Estimated by a model fitted to DFT

Crystal, Method, Remark, Result
hexagonal BaAg5 (0001)/cubic CuI (110), estimated r2SCAN+rVV10, this method failed a lab check: work of separation, interface separation energy 0.9 J m⁻²
rhombohedral PtTe (0001)/monoclinic TaAs2 (10-1), estimated r2SCAN+rVV10, -, interface separation energy 0.5 J m⁻²
tetragonal PdHg (101)/δ-Ni2Si (100), estimated r2SCAN+rVV10, -, interface separation energy 2.6 J m⁻²
TiO2 (100) (P4_2/mnm)/trigonal MgI2 (0001), estimated r2SCAN+rVV10, -, interface separation energy 0.2 J m⁻²
monoclinic TaAs2 (20-1)/tetragonal CoPt (001), estimated r2SCAN+rVV10, -, interface separation energy 3.3 J m⁻²
loellingite FeAs2 (010)/orthorhombic CaTiO3 (010), estimated r2SCAN+rVV10, -, interface separation energy 0.5 J m⁻²
cubic Pd3Sn (111)/orthorhombic TaNi3 (001), estimated r2SCAN+rVV10, -, interface separation energy 3.6 J m⁻²
orthorhombic Ir2Si (001)/B2 YAg (100), estimated r2SCAN+rVV10, -, interface separation energy 4.3 J m⁻²
cubic LaRh2 (111)/cubic SiC2N4 (100), estimated r2SCAN+rVV10, this method failed a lab check: work of separation, interface separation energy 1.1 J m⁻²
α-SrTa2O6 (100)/orthorhombic ZrGeTe4 (010), estimated r2SCAN+rVV10, -, interface separation energy 0.3 J m⁻²
orthorhombic ZrGe2 (021)/cubic GaAs (110), estimated r2SCAN+rVV10, this method failed a lab check: work of separation, interface separation energy 1.2 J m⁻²
Pnma Pt2Ge3(001) on P21/c BaO2H2(001), estimated r2SCAN+rVV10, this method failed a lab check: work of separation, interface separation energy 0.6 J m⁻²
CrB-type TaB (010)/ε-GaSe (0001), estimated r2SCAN+rVV10, this method failed a lab check: work of separation, interface separation energy 1.7 J m⁻²
Sc(0001) on TiSi(110) (FeB structure), estimated r2SCAN+rVV10, "this method has passed no lab check, and failed one on pairs that react", work of interfacial separation per unit area 2.9 J m⁻²
hexagonal ZrB2 (0001)/hexagonal Sc2O2S (0001), estimated r2SCAN+rVV10, this method failed a lab check: work of separation, interface separation energy 2.1 J m⁻²
cubic LaPb3 (111)/rhombohedral BaSiF6 (11-20), estimated r2SCAN+rVV10, this method failed a lab check: work of separation, interface separation energy 0.5 J m⁻²
Pnnm CaBr2(010) on I-4 BAsO4(100), estimated r2SCAN+rVV10, -, interface separation energy 0.6 J m⁻²
AlB2-type YSi2 (10-10)/tetragonal ZnGa2Te4 (100), estimated r2SCAN+rVV10, this method failed a lab check: work of separation, interface separation energy 0.4 J m⁻²
hexagonal Zn (0001)/orthorhombic MoP2 (010), estimated r2SCAN+rVV10, -, interface separation energy 1 J m⁻²
tetragonal BaMoO4 (001)/orthorhombic SrSnO3 (010), estimated r2SCAN+rVV10, -, interface separation energy 1.3 J m⁻²
AlB2-type YSi2 (10-10)/cubic CdTe (100), estimated r2SCAN+rVV10, this method failed a lab check: work of separation, interface separation energy 0.4 J m⁻²
orthorhombic YSi (010)/hexagonal Sr (0001), estimated r2SCAN+rVV10, -, interface separation energy 1.2 J m⁻²
trigonal Ta2C (01-11)/tetragonal TiAl (001), estimated r2SCAN+rVV10, -, interface separation energy 4.3 J m⁻²
tetragonal Zr2Ni (101)/hexagonal NbB2 (0001), estimated r2SCAN+rVV10, -, interface separation energy 5.7 J m⁻²